Surrogate-model predictions (not first-principles results)

ML-r2SCAN+rVV10 run on Ca3InN [Pm-3m], single In ↔ Ca site swap, charge: 0 finished: close anti-site pair energy = 3.0 eV
ML-r2SCAN with HSE06 band edges run on TlCd(NO2)3 [R3], interstitial hydrogen atom (remark: further charges may be stable) finished: (1+/0) CTL above the VBM = 1.9 eV
ML-r²SCAN run on V2NiRh [I4/mmm] finished: plasma frequency ωp = 5.6 eV
ML-r2SCAN+rVV10 run on a-SnO2–Ga2O3–B2O3–In2O3 (73.4 mol% SnO2, 11.4 mol% Ga2O3, 8.2 mol% B2O3, 7 mol% In2O3) (remark: a learned potential made the glass) finished: Young's modulus E = 121 GPa
ML-r2SCAN, quasi-harmonic to first order run on YScGeAsPt2 [R3m] finished: r²SCAN orientation-averaged coefficient of linear thermal expansion at room temperature = 10 ppm/°C
ML-r2SCAN with hybrid band edges run on amorphous Er0.7Sr0.3O1.5 on Ge (remark: a learned potential made the glass; this method failed a lab check; 4f levels left out) finished: Ec(Er0.7Sr0.3O1.5) - Ec(Ge) = 2.5 eV
ML-r²SCAN run on TaZn3Ga3 [R-3m] finished: bulk modulus K = 110 GPa
ML-r2SCAN+U run on Ca2MgO4 [P4122] finished: shear modulus = 48 GPa
ML-r²SCAN run on HfNb2Re [Immm], (101)-oriented surface finished: E_vac − EF = 3.6 eV
ML-HSE run on Sr3Fe2O5F2 [I4/mmm] finished: electronic part of the relative permittivity (εel) = 3.8
an ML model of a dielectric-dependent hybrid+SOC run on PbZr0.75Ti0.25O3/KNbO3 on PbSnO3(001) (remark: this method failed a lab check) finished: Ec(KNbO3) - Ec(PbZr0.75Ti0.25O3) = -1.1 eV
ML-HSE run on Ga3ScO6 [P-1], N on O's site (remark: further charges may be stable) finished: acceptor ionization energy (0/1−) = 2.1 eV